Within ML-r²SCAN, amorphous (GeO$_2$)$_{0.36}$(HfO$_2$)$_{0.35}$(WO$_3$)$_{0.29}$ (remark: a learned potential made the glass) is found to have a static dielectric constant of 9.8. BaCaCl$_4$F$_{16}$ (I$\bar{4}$) was studied in ML-r2SCAN+rVV10, where its formation energy equals -1.64 eV/atom.